| formula | space group | theory | result |
|---|---|---|---|
| Rb2KMg2H7 | I4/mmm | ML-r2SCAN + SOC | SOC-corrected r2SCAN band gap 3.90 eV |
| Mg5As2Te2 | P-4m2 | ML-r2SCAN+rVV10 | predicted direct gap Eg^dir 1.98 eV |
| InxAl1−xAs (x = 0.6875)/GaAs1−xSbx (x = 0.8125) interface on a (110) Ge substrate | - | ML-HSE06 + SOC | predicted bandgap of In0.6875Al0.3125As 0.90 eV |
| CsPaSe3 | R-3 | ML-r2SCAN+rVV10 | predicted Eg (with SOC) 1.44 eV |